ML-r2SCAN+D3 gives a-Ge<sub>13</sub>Se<sub>85</sub>Si<sub>2</sub> (remark: a learned potential made the glass) an estimated gap without tail states of 1.73 eV.
ML-r²SCAN gives a-SiLaTiO<sub>x</sub>N<sub>y</sub> (Si:La:Ti = 83:12:5, O:N = 77:23) (remark: a learned potential made the glass) an estimated gap with tail states of 2.55 eV.
ML-r²SCAN predicts that a-Si<sub>0.72</sub>Ta<sub>0.24</sub>Y<sub>0.04</sub>O<sub>2.1</sub> (remark: a learned potential made the glass) has an estimated gap with tail states of 4.11 eV.
ML-r²SCAN gives a-Si<sub>0.63</sub>La<sub>0.37</sub>O<sub>1.815</sub> (remark: a learned potential made the glass) an estimated gap with tail states of 4.56 eV.
ML-HSE06 predicts that a-GeTiO<sub>x</sub>N<sub>y</sub> (Ge:Ti = 75:25, O:N = 72:28) (remark: a learned potential made the glass) has an estimated gap with tail states of 3.24 eV.
ML-HSE06 gives a-Si<sub>0.53</sub>Y<sub>0.38</sub>La<sub>0.09</sub>O<sub>1.765</sub> (remark: a learned potential made the glass) an estimated gap with tail states of 5.75 eV.
ML-r2SCAN+D3 predicts that a-As<sub>20</sub>Ge<sub>11</sub>Sb<sub>31</sub>Te<sub>38</sub> (remark: a learned potential made the glass) has an estimated gap without tail states of 0.98 eV.
ML-HSE06 gives a-Ga<sub>10</sub>Sb<sub>9</sub>Se<sub>7</sub>Te<sub>74</sub> (remark: a learned potential made the glass) an estimated gap without tail states of 1.20 eV.
ML-r²SCAN predicts that a-Si<sub>0.5</sub>Al<sub>0.33</sub>Y<sub>0.17</sub>O<sub>1.75</sub> (remark: a learned potential made the glass) has an estimated gap with tail states of 4.61 eV.
ML-HSE06 gives a-SiAlYO<sub>x</sub>N<sub>y</sub> (Si:Al:Y = 78:20:2, O:N = 80:20) (remark: a learned potential made the glass) an estimated gap with tail states of 4.95 eV.
ML-HSE06 predicts that a-SiSrO<sub>x</sub>N<sub>y</sub> (Si:Sr = 87:13, O:N = 83:17) (remark: a learned potential made the glass) has an estimated gap with tail states of 4.62 eV.
ML-HSE06 predicts that amorphous As82Ta18 oxide (remark: a learned potential made the glass) has an estimated gap with tail states of 4.43 eV.
ML-HSE06 predicts that amorphous Ge27Si16Sb10S32Te15 (remark: a learned potential made the glass) has an estimated gap without tail states of 1.81 eV.
ML-r2SCAN+D3 gives a-As<sub>17</sub>Ge<sub>5</sub>Se<sub>40</sub>Te<sub>38</sub> (remark: a learned potential made the glass) an estimated gap without tail states of 1.23 eV.
ML-r2SCAN+D3 predicts that amorphous Ge24Ga27Se23Te26 (remark: a learned potential made the glass) has an estimated gap without tail states of 1.42 eV.
ML-r²SCAN gives amorphous Si60Mg23Ta17 oxynitride with 33% N (remark: a learned potential made the glass) an estimated gap with tail states of 2.77 eV.
ML-HSE06 predicts that a-Si<sub>0.58</sub>Ca<sub>0.28</sub>Al<sub>0.14</sub>O<sub>1.65</sub> (remark: a learned potential made the glass) has an estimated gap with tail states of 5.55 eV.
ML-r2SCAN+D3 gives a-Ga<sub>2</sub>Ge<sub>10</sub>Sb<sub>10</sub>Se<sub>78</sub> (remark: a learned potential made the glass) an estimated gap without tail states of 1.45 eV.
ML-r²SCAN gives a-SiScO<sub>x</sub>N<sub>y</sub> (Si:Sc = 78:22, O:N = 65:35) (remark: a learned potential made the glass) an estimated gap with tail states of 3.16 eV.
ML-r²SCAN gives amorphous Sb oxynitride with 20% N (remark: a learned potential made the glass) an estimated gap with tail states of 2.12 eV.
ML-r2SCAN+D3 predicts that amorphous Ga17Ge14Te69 (remark: a learned potential made the glass) has an estimated gap without tail states of 0.98 eV.
ML-r2SCAN+D3 predicts that amorphous Ge34Sb6Se60 (remark: a learned potential made the glass) has an estimated gap without tail states of 1.61 eV.
ML-r²SCAN gives a-SiAlLaO<sub>x</sub>N<sub>y</sub> (Si:Al:La = 66:28:6, O:N = 63:37) (remark: a learned potential made the glass) an estimated gap with tail states of 3.32 eV.
ML-HSE06 gives a-Sr<sub>0.47</sub>Si<sub>0.31</sub>Mg<sub>0.22</sub>O<sub>1.31</sub> (remark: a learned potential made the glass) an estimated gap with tail states of 4.97 eV.